These calculated values have been blurred a little, so none is exact.

Property: pair binding energy (energy released on pairing) for neutral pair from neutral constituents; system: a N_O-V_Zn pair in wurtzite zinc monoxide (No. 186) (remark: N_O–v_Zn can rearrange into a lower defect); approximate HSE06 value: about 2.71 eV.
Approximate r2SCAN lowest total energy found for defects 4.4 Å apart minus that of the nearest pair in the -1 charge state for a N_O-Ti_Zr pair in monoclinic zirconium(IV) oxide: 0.06 eV.
The entry for a La_Zr-Si_Hf pair in ordered Hf₀.₅Zr₀.₅O₂ (No. 7, ordered mixed crystal) (remark: the host may rearrange around La_Zr–Si_Hf(+1); the host may rearrange around La_Zr–Si_Hf(+2)) records the approximate HSE06 trap depth Ec − Et (+2/+1) as 4.83 eV.
Based on approximate r2SCAN, the rigid work of separation for Ru3Os on amorphous HfO2 (remark: a learned potential made the glass) is estimated at 2.7 J/m².
At the approximate HSE06 level, the metastable trap depth Ec − Et (-2/-3) for a N_O-V_Al pair in α-aluminum(III) oxide (remark: N_O–v_Al can rearrange into a lower defect) is 5.2 eV.
Here the ΦBp for a film of AuGa₂ on ZnO(0001) (remark: this method failed its lab check) is given by approximate r2SCAN with HSE06 band edges as about 3.00 eV.
Density functional theory with approximate HSE06 puts the metastable trap depth Ec − Et (0/-1) for a Sc_Ti-V_Sr pair in antiferrodistortive strontium titanium trioxide (remark: sensitive to the host's soft mode; the perfect host can distort, which the reference lacks; the host may rearrange around Sc_Ti–v_Sr(0)) at 2.52 eV.
For the trap level Et − Ev (+3/+1) of a C_O-P_Si pair in low quartz (silicon(IV) oxide) (remark: the host may rearrange around C_O–P_Si(+3); C_O–P_Si(+3) may not be converged), approximate HSE06 yields 1.21 eV.
Here the energy of segregation from the germanium interior to the interface for the Ge/Si(111) heterostructure with an interfacial Ge or Si atom replaced by Se (areal density 1.95 × 10¹⁴ cm⁻²) is given by approximate r2SCAN as -0.19 eV.
